Output of a DFT surrogate for materials that may not exist (not calculations).

1. Y2Tl7Ag7S10 [P-1]: ML-r2SCAN elastic constant (C11) 59 GPa
2. Cr<sub>2</sub>GaBF<sub>10</sub> [P1]: ML-r2SCAN+U estimated least direct gap slope with log volume 0.42 eV
3. AlTb4SbS9 [C2/c]: ML-r2SCAN shifted to the HSE06 gap refractive index at 589 nm (along c) 2.83
4. Sr2La2ZnSe2O12 [R-3]: ML-HSE06 electronic polarisability 27.0 Å³ per formula unit
5. Hf<sub>3</sub>Mn<sub>12</sub>In<sub>4</sub>Pd<sub>2</sub> [P4/mmm]: ML-r2SCAN interband ε2 (3 eV) 12.8
6. CuRu [C2/m]: ML-r2SCAN interband ε2 (2 eV) 40.9
7. Cs2LiPaS4 [P2/m]: ML-r2SCAN+rVV10 cohesive energy 4.50 eV/atom
8. Pd5Te4 [P-3m1]: ML-r2SCAN+rVV10 interband ε2 (2 eV) 13.6
9. C<sub>12</sub>H<sub>8</sub>MgN<sub>2</sub>O<sub>6</sub> [P2<sub>1</sub>/c]: ML-r2SCAN+rVV10 shifted to the HSE06 gap efficiency of an ideal solar cell 0.5 μm thick by direct absorption 0.0 %
10. Ba2Hf2Ge3O12 [P21]: ML-HSE06 estimated least direct gap 5.74 eV
11. Sb<sub>2</sub>Zn [C2/m]: ML-r2SCAN with spin–orbit coupling r2SCAN gap with the coupling 0.19 eV
12. Ag<sub>2</sub>BaF<sub>4</sub> [Cmmm]: ML-r2SCAN hole mass (along c) 1.67 m_e